Properties predicted by machine learning for possibly hypothetical materials (not first-principles results)

According to ML-r²SCAN+rVV10 with HSE06 band edges, Ba₃SiO₅(001) on an Y₂MoO₆(010) substrate has a valence band offset (film relative to the substrate) of 1.41 eV.
According to ML-r2SCAN, the platinum gallium arsenide Pt₃Ga₂As [Cmcm] has a plasma energy of 5.06 eV.
According to ML-r²SCAN+rVV10, C₁₂H₂₆O₂ [P1] has a bulk modulus B of 11.8 GPa.
According to ML-r2SCAN, iridium dissolved at low concentration in Au (gold) [I4₁/amd] has a solution enthalpy referenced to the pure solute element of 1.25 eV.
According to ML-r2SCAN, a (112) slab of Y-Pd-Cu compound YPd₂Cu [I4/mmm] has a workfunction of 3.64 eV.
At the ML-r2SCAN level, the strontium cobalt antimonide SrCo₂Sb₂ [I4/mmm] shows a plasma energy of 3.43 eV.
According to ML-r2SCAN, the interface between HfOs and amorphous HfO₂ (remark: a learned potential made the glass) has an ideal work of separation with unrelaxed surfaces of 3.76 J m-2.
According to ML-r2SCAN, Ni-P-Zr amorphous alloy (18 at.% P and 10 at.% Zr, balance Ni) (remark: a learned potential made the glass) has a mass density of 8.01 g/cm³.